Machine-learning estimates, not calculations

CuZn (110) coating on polar orthorhombic hafnia-structured ZrO<sub>2</sub> (100) by ML-predicted r2SCAN+rVV10 (remark: this method failed a lab check: a work of adhesion's change between two substrates) → work of separation 0.96 J/m^2
Ta (100)/Ag (111) junction by ML-predicted r2SCAN+rVV10 → work of separation 2.87 J/m^2
Ir (100)/Ta<sub>5</sub>Ge<sub>3</sub> (110) junction by ML-predicted r2SCAN+rVV10 → work of separation 6.02 J/m^2
Pbam Ru5Si3(110) on Fm-3m ScAs(100) by ML-predicted r2SCAN+rVV10 → work of separation 2.92 J/m^2
TlBr (110)/P (010) junction by ML-predicted r2SCAN+rVV10 → work of separation 0.34 J/m^2
TbZn (110)/hexagonal GaN (10-10) junction by ML-predicted r2SCAN+rVV10 (remark: this method failed a lab check: work of separation) → work of separation 2.22 J/m^2
Fm-3m LaTe(100) on P42/mnm IrO2(101) by ML-predicted r2SCAN+rVV10 → work of separation 2.97 J/m^2
LuS (100)/KMgF<sub>3</sub> (110) junction by ML-predicted r2SCAN+rVV10 (remark: this method failed a lab check: work of separation) → work of separation 1.1 J/m^2